Task: estimate the ML-r²SCAN result for monoclinic La$_4$Y$_6$MgSc (space group Cm).
Answer: volumetric mass density 4.86 g cm⁻³

Q: What does ML-r²SCAN give for tetragonal Ba$_2$ZnSi$_2$ (space group P4/mbm)?
A: The volumetric mass density is 4.50 g cm⁻³.